Estimated by a model fitted to DFT

We ran ML-predicted HSE06 on Cl on O's site next to Hf on Al's site in θ-Al2O3 (space group C2/m) (remark: shallow levels aren't counted) and found that its (+/0) CTL above the VBM is 4.83 eV.

We ran estimated HSE06 on Zr on Si's site next to interstitial F in diamond cubic Si (space group Fd-3m) (remark: shallow levels aren't counted) and found that its (+/-) CTL above the VBM is 0.8 eV.

When Li on the Hf site next to F on the O site (Li(Hf)–F(O)) in hafnium dioxide (space group #29) is calculated with ML-HSE06 (remark: shallow levels aren't counted), the (2+/+) CTL above the VBM is 0.47 eV.

We ran ML-estimated HSE06 on vanadium on the C site next to Ga on the Si site in 4H-silicon carbide (remark: shallow levels aren't counted) and found that its (+/0) CTL above the VBM is 0.95 eV.

When P on O's site next to Sr on Zr's site in monoclinic ZrO2 (space group P21/c) is calculated with ML-predicted HSE06 (remark: shallow levels aren't counted), the (3+/+) CTL above the VBM is 2.66 eV.

We ran surrogate HSE06 on Sc on the La site next to Be on the La site (Sc(La)–Be(La)) in hexagonal lanthanum(III) oxide (remark: shallow levels aren't counted) and found that its (-/3-) CTL above the VBM is 5.03 eV.

We ran ML-predicted HSE06 on Cu on Ga's site next to Li on Ga's site in zinc-blende GaAs (space group F-43m) (remark: shallow levels aren't counted) and found that its (0/-) CTL above the VBM is 0.2 eV.

When Li on the Si site next to I on the O site (Li(Si)–I(O)) in disilicon dinitride oxide (space group #36) is calculated with surrogate HSE06 (remark: shallow levels aren't counted), the (+/0) CTL above the VBM is 1.72 eV.

When a Cl interstitial defect next to P on the Hf site (Clᵢ–P(Hf)) in zircon-type hafnium orthosilicate is calculated with surrogate HSE06 (remark: shallow levels aren't counted), the (+/0) CTL above the VBM is 3.06 eV.

When Te on the O site next to Ga on the Hf site (Te(O)–Ga(Hf)) in ordered Hf₀.₅Zr₀.₅O₂ (space group #7) (alloy with ordered site occupancy) is calculated with ML-estimated HSE06 (remark: shallow levels aren't counted), the (-/3-) CTL above the VBM is 5.31 eV.

We ran ML-HSE06 on C on O's site next to Hf on Ce's site in ceria (CeO2) (space group Fm-3m) (remark: shallow levels aren't counted) and found that its (0/-) CTL above the VBM is 2.75 eV.

We ran ML-HSE06 on Ta on the Ga site next to Sr on the Ga site (Ta(Ga)–Sr(Ga)) in monoclinic gallia (remark: shallow levels aren't counted) and found that its (2+/+) CTL above the VBM is 0.32 eV.

We ran ML-estimated HSE06 on F on N's site next to P on Ga's site in wurtzite GaN (space group P63mc) (remark: shallow levels aren't counted) and found that its (2+/0) CTL above the VBM is 2.76 eV.

We ran ML-estimated HSE06 on a N vacancy defect next to In on the Al site (Vac(N)–In(Al)) in wurtzite aluminum nitride (space group #186) (remark: shallow levels aren't counted) and found that its (-/2-) CTL above the VBM is 5.22 eV.

When W on the In site next to C on the In site (W(In)–C(In)) in bixbyite indium sesquioxide is calculated with estimated HSE06 (remark: shallow levels aren't counted), the (4+/3+) CTL above the VBM is 2.25 eV.